VS2/1L phosphorene contact by ML-r2SCAN+rVV10 -> unrelaxed work of separation 0.3 J/m²
Mo(100)/1L antimonene contact by ML-r2SCAN+rVV10 -> unrelaxed work of separation 4.3 J/m²
Sb(0001)/1L Sb2Te3 contact by ML-r2SCAN+rVV10 -> unrelaxed work of separation 0.3 J/m²
monolayer MoSi2N4 on Re(10-10) by ML-r2SCAN+rVV10 -> unrelaxed work of separation 0.5 J/m²
NiSi2(111)/1L PtSe2 contact by ML-r2SCAN+rVV10 -> unrelaxed work of separation 0.7 J/m²
monolayer phosphorene on Pd(100) by ML-r2SCAN+rVV10 -> unrelaxed work of separation 3.1 J/m²
Ru(10-10)/1L GeSe contact by ML-r2SCAN+rVV10 -> unrelaxed work of separation 3.9 J/m²
Ru(0001)/1L SnSe2 contact by ML-r2SCAN+rVV10 -> unrelaxed work of separation 5.2 J/m²
monolayer Sb2Te3 on Bi(01-12) by ML-r2SCAN+rVV10 -> unrelaxed work of separation 0.4 J/m²
PdBi2/1L ZrSe3 contact by ML-r2SCAN+rVV10 -> unrelaxed work of separation 0.6 J/m²
Au(111)/1L ZrS2 contact by ML-r2SCAN+rVV10 -> unrelaxed work of separation 0.6 J/m²
Re(0001)/1L InSe contact by ML-r2SCAN+rVV10 -> unrelaxed work of separation 2.3 J/m²
monolayer Bi2Te3 on TiTe2 by ML-r2SCAN+rVV10 -> unrelaxed work of separation 0.3 J/m²
HfN(100)/1L WSSe (Se side down) contact by ML-r2SCAN+rVV10 -> unrelaxed work of separation 1.0 J/m²
Cu(110)/1L GeSe contact by ML-r2SCAN+rVV10 -> unrelaxed work of separation 1.8 J/m²
AuAl2(111)/1L phosphorene contact by ML-r2SCAN+rVV10 -> unrelaxed work of separation 1.0 J/m²